Calculated results with some random noise added

Calculations on Ta on Hf's site next to interstitial H in monoclinic HfO2 with approximate HSE06 yield an association energy for Ta_Hf(+1) + H_i(+1) → Ta_Hf–H_i(+2) of 0.23 eV.